CaSnTe2 [P4/nmm], temperature: 300 K by ML-r²SCAN+rVV10 => isotopically pure lattice thermal conductivity 2.15 W/(m K)
junction between potassium niobate and K0.5Ag0.5TaO3, coherently strained to (001)-oriented KTaO3 by an ML model of a dielectric-dependent hybrid + SOC (remark: this method failed a lab check) => hole barrier from the first layer into the second -0.06 eV
Ba2SnAs2 [P21/c] by ML-r²SCAN+rVV10 => hole mass 0.86 m_e
Ba3PbIr4O12 [P4mm] by ML-r2SCAN => shear modulus 60 GPa